Machine-learning estimates, not calculations

ML-estimated r²SCAN+rVV10 gives Mo2C (010) deposited on polar orthorhombic ZrO2 (110) (remark: this method failed a lab check: work of separation) a work of separation (WoS) of 2.6 J/m².